Estimated by a model fitted to DFT

1. film of cubic Ge(100) on trigonal CaMg2Sb2(0001): estimated r2SCAN+rVV10 ideal work of separation (W_sep) 1 J/m^2
2. film of orthorhombic NiGe(001) on orthorhombic Gd3GaO6(110): estimated r2SCAN+rVV10 (remark: this method failed a lab check: work of separation) ideal work of separation (W_sep) 1.2 J/m^2
3. film of monoclinic Sb2AsS2(20-1) on cubic SrO(100): estimated r2SCAN+rVV10 ideal work of separation (W_sep) 0.5 J/m^2
4. Pnma TiSi(001) on Fm-3m Cu(110): estimated r2SCAN+rVV10 ideal work of separation (W_sep) 2.8 J/m^2
5. film of tetragonal ZrH2(101) on orthorhombic InS(010): estimated r2SCAN+rVV10 (remark: this method failed a lab check: work of separation) ideal work of separation (W_sep) 2.1 J/m^2
6. film of rhombohedral Ni3Se2(10-11) on cubic ScAl3(100): estimated r2SCAN+rVV10 ideal work of separation (W_sep) 2.3 J/m^2
7. film of cubic LaPd3(110) on cubic Laves phase HfMo2(110): estimated r2SCAN+rVV10 ideal work of separation (W_sep) 4.2 J/m^2
8. film of tetragonal WB(112) on face-centered cubic Ag(110): estimated r2SCAN+rVV10 ideal work of separation (W_sep) 2.3 J/m^2